Predictions of a model fitted to DFT (not simulated directly):

ML-r2SCAN+rVV10 run on orthorhombic RbSF5 [Pnma], (001) surface finished: ionization potential (IP) = 7.3 eV
ML-DFT (r2SCAN) run on Ba2La2ZnCu2Pt [P3m1] finished: room-temperature resistivity = 74 uOhm cm
ML-DFT (r2SCAN) run on cubic Au2Ru10Ga5Mg3 [Fm-3m], (331) surface finished: E_vac − E_F = 4.4 eV
ML-r2SCAN+rVV10 run on amorphous Hf64Al36 oxynitride with 33% N (remark: a learned potential made the glass) finished: Young's modulus E = 166 GPa